ML-r2SCAN+rVV10 with HSE06 band edges predicts that C2/c Y2SiO5(10-1) on P-3m1 CaMg2Bi2(10-11) has a valence-band edge of the film above that of the substrate of -5.06 eV.
ML-r2SCAN+D3 predicts that amorphous GeAsSe (atomic ratio Ge:As:Se = 43:18:39) (remark: a learned potential made the glass) has a formation energy per atom of -0.05 eV atom⁻¹.
ML-r²SCAN gives TiNi3Zn2 in P-3m1 a predicted band-gap energy of 0.00 eV.
ML-r2SCAN with HSE06 band edges predicts that In on Zn's site in Zn3BeSe4 in I-42m (in the growth that favours it most) (remark: further charges may be stable) has an energy of defect formation with the Fermi level at the gap centre of 0.34 eV.